Crystal; Symmetry; Functional; Limiting efficiency of a 0.5-micrometre-thick solar cell based on the direct absorption spectrum [%]
C13H13F2NS5; P-1, triclinic; ML-r2SCAN+rVV10 shifted to the HSE06 gap; 18.8
Na2BeSbH; P21/m, monoclinic; ML-r2SCAN+rVV10 shifted to the HSE06 gap; 6.4
NaSr2AsI2; Pmmn, orthorhombic; ML-r2SCAN shifted to the HSE06 gap; 12.8
Ba3Sr3Bi2N2; P63/mmc, hexagonal; ML-r2SCAN+rVV10 shifted to the HSE06 gap; 29.4
Au3N2(CN3)2; P21/c, monoclinic; ML-r2SCAN shifted to the HSE06 gap; 22.5
Bi2TeO5; P21/c, monoclinic; ML-r2SCAN shifted to the HSE06 gap; 1.1
CsCdZnCl6; P-1, triclinic; ML-r2SCAN+U+rVV10 shifted to the HSE06 gap; 22.6
FePm2O4; Imma, orthorhombic; ML-r2SCAN+U shifted to the HSE06 gap; 3.4
cubic sodium tetrathiophosphate; -; ML-r2SCAN shifted to the HSE06 gap; 0.0
Tl3SnSe3; P21/c, monoclinic; ML-r2SCAN+rVV10 shifted to the HSE06 gap; 25.1
Cs2Li2SSe; P4mm, tetragonal; ML-r2SCAN+rVV10 shifted to the HSE06 gap; 0.8
disodium hexachlorostannate (Na2SnCl6); Fm-3m, cubic; ML-r2SCAN+rVV10 shifted to the HSE06 gap; 0.0
Bi2IrMnO6; R3; ML-r2SCAN+U shifted to the HSE06 gap; 26.8
CsCu(SO4)(OH); P21/m; ML-r2SCAN shifted to the HSE06 gap; 0.0
B6H18Cl2N2O2Cd; P21, monoclinic; ML-r2SCAN+rVV10 shifted to the HSE06 gap; 0.0
Li2Hf9MoIr3O25; C2221, orthorhombic; ML-r2SCAN shifted to the HSE06 gap; 12.0